Machine-learning estimates, not calculations

{"compound": "InP", "space_group": "F-43m", "system": "Au in interstitial configuration with charge +1, zinc-blende", "method": "estimated r2SCAN", "migration barrier [eV]": 0.67}
{"compound": "polar orthorhombic HfO2", "system": "interstitial H next to interstitial Hf", "method": "ML-estimated HSE06", "stabilization energy of the pair in H_i(-1) + Hf_i(-2) → H_i–Hf_i(-3) [eV]": 0.49}